crystal & method & remark & mean cation coordination number \\
\hline
amorphous Ta$_{0.88}$La$_{0.09}$Ti$_{0.03}$O$_{2.395}$ & ML-r²SCAN+rVV10 & a learned potential made the glass & 5.82 \\
amorphous Nb$_{0.37}$Ti$_{0.31}$La$_{0.21}$Te$_{0.11}$O$_{2.08}$ & ML-r²SCAN+rVV10 & a learned potential made the glass & 5.89 \\